Crystal	Symmetry	Case	Functional	Remark	Result
LiCl (001)–Co (0001) interface	-	-	ML-r2SCAN+rVV10 with HSE06 band edges	-	electron barrier 3.9 eV
YAuSnS3	Cmcm	(Au_Y + Y_Au) defect complex, charge: 0	ML-r2SCAN	-	energy to exchange two nearby atoms 2.0 eV
FeP2O6	C2/m	-	ML-r2SCAN+U and HSE06	-	static dielectric constant 6.3
O8H14Si4S	P21212	-	ML-r2SCAN+rVV10	-	electron effective mass 1.4 m_e
Rb2Ti6Cu3O17	C2	neutral O vacancy, O-rich	ML-r2SCAN+U	-	formation energy 0.3 eV
a-Zn0.7In0.3O1.15/GaN insulator-semiconductor interface	-	-	ML-r2SCAN with hybrid band edges	a learned potential made the glass; this method failed a lab check	electron barrier -1.4 eV
junction between In0.1875Al0.8125As0.8125P0.1875 and In0.75Al0.25As0.125P0.875, coherently strained to (001)-oriented In0.6875Ga0.3125As	-	-	ML-HSE06+SOC	this method failed a lab check	electron barrier from the first layer into the second -0.1 eV
junction between SrZrO3 and Pb0.5Sr0.5HfO3, coherently strained to (001)-oriented Sr0.5Pb0.5TiO3	-	-	an ML model of a dielectric-dependent hybrid+SOC	this method failed a lab check	hole barrier from the first layer into the second -1.3 eV
Pb3Dy14S24	C2	-	ML-HSE06	4f levels left out	predicted band gap 2.6 eV
Ba4YRu3O12	Cm	-	ML-HSE06	-	predicted band gap 1.5 eV
Au31InS16	R-3m	-	ML-r2SCAN	-	electronic permittivity by r2SCAN 7.5
amorphous molybdenum-nickel-cobalt (54 at.% Mo, 25 at.% Ni and 21 at.% Co)	-	-	ML-r2SCAN	a learned potential made the glass; the modulus is about 15% above a fully relaxed glass's	Young's modulus 165 GPa